Surrogate-model predictions

Compound	Theory	Remark	Interfacial work of separation [J m⁻²]
tetragonal Ta₂Ni(110)/cubic LaSe(100) stack	ML-predicted r2SCAN+rVV10	-	2.6
Pnma BaI2(100) on I4/mmm K2HgO2(001)	ML-predicted r2SCAN+rVV10	-	0.2
AgMg(110)/Ru-terminated caesium chloride-type RuSi(111) interface	ML-predicted r2SCAN+rVV10	this method has passed no lab check, and failed one on pairs that react	2.7
cubic LaRu₂(100)/rhombohedral Ti₅Al₂C₃(0001) stack	ML-predicted r2SCAN+rVV10	-	3.9
tetragonal TiSb₂(101)/cubic CeO₂(111) stack	ML-predicted r2SCAN+rVV10	this method failed a lab check: work of separation	1.6
P4/nmm LaSF(101) on I4/m Ga2Te5(101)	ML-predicted r2SCAN+rVV10	-	0.5
trigonal NiTe₂(0001)/cubic CoSi₂(111) stack	ML-predicted r2SCAN+rVV10	-	1.4
P-3m1 CaZn2P2(0001) on P-3m1 SrMg2As2(0001)	ML-predicted r2SCAN+rVV10	-	1
P-3m1 MgCl2(0001) on 4H SiC(0001)B	ML-predicted r2SCAN+rVV10	-	0.3
TiSi₂(010) (Cmcm)/tetragonal BaTe₂(112) stack	ML-predicted r2SCAN+rVV10	this method failed a lab check: work of separation	1.5
cubic Y₂C₃(100)/cubic LaSe(100) stack	ML-predicted r2SCAN+rVV10	-	1.2
rhombohedral NiS(022̄1)/rhombohedral KLuS₂(101̄4) stack	ML-predicted r2SCAN+rVV10	this method failed a lab check: work of separation	0.7